Throughout this document, values are a machine-learned model's estimates of what the named functional would produce, not calculations or measurements. Some random noise has been added.

Using surrogate HSE06 hybrid DFT, we find that the neutral-pair binding energy (positive when the pair is more stable than its separate neutral parts) for the 1NN complex of a single cobalt atom replacing Mo with nitrogen on the Se sublattice in monolayer MoSe₂ is 1.22 eV.
The surrogate HSE06 hybrid DFT binding energy (positive if they attract) (between neutral defects) for substitutional carbon on the oxygen site complexed with substitutional carbon on the cerium site in fluorite cerium dioxide is about 4.56 eV.
The surrogate HSE06 hybrid DFT result for the complex binding energy for neutral defects (> 0 is attractive) of Ag in an interstitial position neighboring Cr in an interstitial position in zircon (ZrSiO4) is about 0.21 eV.
Entry for the N-Pd pair (N_O–Pd_Ge) in tetragonal GeO2: surrogate HSE06 hybrid DFT binding energy (positive if they attract) (between neutral defects) = 1.20 eV.
Estimated binding energy E_b for neutral pair from neutral constituents (positive = bound) for the complex formed by a Zr-on-Hf substitution and a Ni-on-Si substitution in hafnon (HfSiO₄) (surrogate HSE06 hybrid DFT): 0.4 eV.
At the surrogate HSE06 hybrid DFT level, the binding energy of the complex (positive means attraction) for neutral defects for interstitial Mn next to interstitial O in C (Fd-3m) is 5.26 eV.
Our surrogate HSE06 hybrid DFT estimate of the pair binding energy for neutral pair from neutral constituents (energy cost of separating the pair) for a pair made of a Pd dopant on a Hf site and the Al interstitial in ZrHfO4 (Pc, an ordered alloy) is about 7.0 eV.
